# Surrogate-model predictions for possibly hypothetical materials (not calculations)

Formula; Functional; Remark; Schottky barrier Φn [eV]
CuAl₂ (211) [I4/mcm]/BaBiO₃ (101̄) [C2/m] interface; ML-r2SCAN+rVV10 with HSE06 band edges; this method failed a lab check; -0.3
P63/mcm Sc5Si3(10-10) on Pnma YGaO3(110); ML-r2SCAN+rVV10 with HSE06 band edges; this method failed a lab check; 1.6
Cu (111) [Fm3̄m]/SrIn₂P₂ (0001) [P6₃/mmc] interface; ML-r2SCAN+rVV10 with HSE06 band edges; this method failed a lab check; 1.0
TaC (100) [Fm3̄m]/ThOSe (001) [P4/nmm] interface; ML-r2SCAN+rVV10 with HSE06 band edges; this method failed a lab check; -0.4
Pt (110) [Fm3̄m]/Cu₂ZnSiTe₄ (001) [I4̄2m] interface; ML-r2SCAN+rVV10 with HSE06 band edges; this method failed a lab check; 0.5
Hf (101̄1) [P6₃/mmc]/GeO₂ (110) [P4₂/mnm] interface; ML-r2SCAN+rVV10 with HSE06 band edges; this method failed a lab check; -0.1
Pd₂B (010) [Pnnm]/LaNbO₄ (221̄) [C2/c] interface; ML-r2SCAN+rVV10 with HSE06 band edges; this method failed a lab check; 1.6
VB₂ (101̄1) [P6/mmm]/CdF₂ (111) [Fm3̄m] interface; ML-r2SCAN+rVV10 with HSE06 band edges; this method failed a lab check; 0.4
TiAlN₂ (001) [P4/mmm] [rock salt (100)]/SiC₂N₄ (111) [Pn3̄m] interface; ML-r2SCAN+rVV10 with HSE06 band edges; this method failed a lab check; 1.9
ScPd₃ (111) [Pm3̄m]/TaRuSb (110) [F4̄3m] interface; ML-r2SCAN+rVV10 with HSE06 band edges; this method failed a lab check; 0.6
MgPd (110) [Pm3̄m]/Bi₄Si₃O₁₂ (110) [I4̄3d] interface; ML-r2SCAN+rVV10 with HSE06 band edges; this method failed a lab check; 1.9
Ni₅Ge₃ (100) [C2]/InGaAs₂ (100) [P4̄m2] [zincblende (110)] interface; ML-r2SCAN+rVV10 with HSE06 band edges; this method failed a lab check; 0.1